Task: estimate the ML-r²SCAN result for Ba3Sc2O5F2 in I4/mmm (at 300 K).
Answer: isotopically pure κph 3.5 W/m-K

Task: estimate the ML-r²SCAN result for Sr3MgGe2 in Pnma.
Answer: plasma energy 0.78 eV

Q: What does ML-r²SCAN give for the (110) CsAsO3 surface in C2/c?
A: The surface formation energy is 0.18 J/m2.

Q: What does ML-r²SCAN+rVV10 with HSE06 band edges give for the interface between In(101) and CuAlO2(01−12)?
A: The φBn is 1.35 eV.